However they are worded, all statements below give machine-learned estimates of the named method's results, not calculations or measurements. Some random noise has been added.

Our ML-estimated HSE06 estimate of the binding energy (energy released when two neutral defects form a neutral pair) for B at a site normally held by Sc adjacent to interstitial Ag in Sc2O3 is 2.72 eV.
For TiN(001)/CaF2(110) (fluorite structure) with a sheet density of 1.3e15 Cl atoms per cm² between film and substrate (remark: this method failed a lab check: a work of adhesion's change between two substrates), the relaxed film-substrate work of separation expected from ML-estimated r2SCAN+rVV10 is 0.4 J/m2.
In the case of the Li interstitial added to the dopant-decorated vacancy NV in Ge, the attachment energy (one extra neutral interstitial joining a neutral cluster, positive if bound) from ML-estimated HSE06 is 1.9 eV.
For the Al_Si substitutional defect located at the Si(111)/TiCu2Al (relaxed from COD 1541231) boundary (remark: an idealized interface), the ML-estimated r2SCAN segregation energy per dopant atom is about -1.43 eV.
At the ML-estimated r2SCAN level, the work of separation (relaxed separated slabs minus the joined interface, per unit area, with the impurity on its preferred side) for Mo-ended cubic perovskite-type SrMoO3(001) covered first with Si at a coverage of 1.17 ML and then with Bi(0001) (remark: not checked against measurements) is 0.59 J/m².
For the binding energy (neutral pair relative to its separate neutral parts, positive if bound) of Ru at an interstitial site as a nearest neighbour of a single Re atom replacing Al in θ-Al2O3, ML-estimated HSE06 yields 2.54 eV.
The predicted impurity-modified work of separation for an interface holding B at an areal density of 3.4 nm^-2 between NiAl(110) and Ti-ended aluminium diboride-type TiB2(0001) (remark: not checked against measurements), using ML-estimated r2SCAN, is 3.79 J/m2.
ML-estimated r2SCAN+rVV10 predicts the relaxed separation energy per unit area for the Co(0001)/CaF2(111) (fluorite structure) boundary decorated with 3.9 atoms/nm² of Si (remark: this method failed a lab check: a work of adhesion's change between two substrates) to be about 0.4 J/m².
Result for a pair of adjacent defects in SiGe, ordered as zinc blende (the real alloy is random) comprising Pt occupying one Ge site and Sr at a site normally held by Ge, ML-estimated HSE06 level, defect-pair binding energy (all species neutral, positive for attraction): about 1.42 eV.
The ML-estimated HSE06 data give the pair binding energy (energy of the isolated neutral defects minus that of the neutral pair) for the 1NN complex of a single Na atom replacing Si with a single Sn atom replacing Si in Si as 1.06 eV.
ML-estimated HSE06 puts the association energy (energy released on pairing, with all species neutral) for a single Cr interstitial paired with the Sr-on-Si substitution at nearest-neighbour distance in SiGe, ordered as zinc blende (the real alloy is random) at about 2.3 eV.
The binding energy (cost of moving the two defects far apart, all species neutral) for a complex of Sr occupying one Si site and the Mn_Si substitutional defect at nearest-neighbour separation in SiC (P63mc), according to ML-estimated HSE06, is 0.8 eV.
Our ML-estimated r2SCAN estimate of the interface segregation energy (referenced to the dopant inside the semiconductor, negative if the best interface site attracts it) for W at an interstitial site in the interfacial region of LaZn/Si(001) (remark: an idealized interface) is about -2.1 eV.
For a system consisting of an interface holding 6.3e14 atoms/cm² of N between Ag(111) and Ti-ended Ti5Si3(0001) (Mn5Si3 structure) (remark: this method has passed no lab check, and failed one on pairs that react), the ML-estimated r2SCAN+rVV10 relaxed interfacial work of separation is about 0.9 J/m2.
